{"compound": "Pa2Sn2S", "space_group": "C2/c", "method": "ML-HSE", "estimated bandgap energy [eV]": 0.00}
{"compound": "Ca2BiZrO6", "space_group": "R3", "method": "ML-HSE", "estimated bandgap energy [eV]": 1.14}
{"compound": "hexagonal Lu2Zn2HgSe5S", "space_group": "P63", "method": "ML-HSE", "estimated bandgap energy [eV]": 2.08}
{"compound": "MgLaAuTeS2", "space_group": "Cmcm", "method": "ML-HSE", "estimated bandgap energy [eV]": 1.46}
{"compound": "rhombohedral NaBiCd4O4(BO3)2", "space_group": "R-3c", "method": "ML-HSE", "estimated bandgap energy [eV]": 2.11}
{"compound": "monoclinic Cs2Sc2TiSe6", "space_group": "C2/m", "method": "ML-HSE", "estimated bandgap energy [eV]": 1.38}
{"compound": "monoclinic KB3O5F4H", "space_group": "P21", "method": "ML-HSE", "estimated bandgap energy [eV]": 5.89}
{"compound": "HfRh5Ag6", "space_group": "Immm", "method": "ML-HSE", "estimated bandgap energy [eV]": 0.00}